Machine-learning estimates, not calculations

Task: estimate the ML-r2SCAN+rVV10 result for P6/mmm YSi2(10-10) on Pm-3m YB6(110).
Answer: ideal work of separation 2.22 J/m²

Q: What does ML-r2SCAN+rVV10 give for cubic Mo3Si (100) on a rhombohedral AlF3 (10-14) substrate (remark: this method failed a lab check: work of separation)?
A: The ideal work of separation is 0.69 J/m².